Neural-network predictions for real and hypothetical materials.

Calculations on Ca2Sr(BO3)2 (No. 166) (evaluated at temperature T = 300 K) with ML-r2SCAN meta-GGA yield a lattice thermal conductivity without isotope scattering of 2.71 W/(m·K).
With ML-r2SCAN meta-GGA, we obtain for Rb4NiPdC4 (No. 2) (evaluated at temperature T = 300 K) a lattice thermal conductivity without isotope scattering of 2.26 W/(m·K).
Calculations on MgZn2Te3 (No. 36) (temperature: 300) with ML-r2SCAN meta-GGA yield an isotope-pure κph at room temperature, averaged over directions (BTE, r2SCAN) of 11.5 W/(m·K).
With ML-r2SCAN meta-GGA, we obtain for Li3AgO2 (No. 176) (evaluated at temperature T = 300 K) a lattice thermal conductivity without isotope scattering of 4.5 W/(m·K).